According to ML-DFT (r2SCAN), Ti4C2Se (Cmcm) has a G of 106 GPa.
At the ML-DFT (r2SCAN) level, CaLaPdZn (Amm2) shows a G of 17 GPa.
At the ML-hybrid DFT (HSE06) level, SbScO3 (Pnma, #62) shows a G of 70 GPa.
At the ML-DFT (r2SCAN) level, AuPt2Ac (Pnma, #62) shows a G of 31 GPa.
At the ML-r2SCAN+rVV10 level, Bi6Sc4Se15 (P4/mmm, #123) shows a G of 22 GPa.
At the ML-DFT (r2SCAN) level, IrZrNd (P4/nmm, #129) shows a G of 22 GPa.
At the ML-DFT (r2SCAN) level, GaAg2Ge (P21/m, #11) shows a G of 20 GPa.
At the ML-DFT (r2SCAN) level, AlAsC3N3 (P3m1, #156) shows a G of 14 GPa.
At the ML-DFT (r2SCAN) level, In4Cu2Ag9Sn2Au4 (P4/mmm) shows a G of 19 GPa.
At the ML-DFT (r2SCAN) level, CoV6As (Pm-3, #200) shows a G of 101 GPa.
According to ML-DFT (r2SCAN), Ta5Mo2O8 (I4/mmm) has a G of 136 GPa.
At the ML-r2SCAN+rVV10 level, La6Sb11S7 (Pmm2, #25) shows a G of 36 GPa.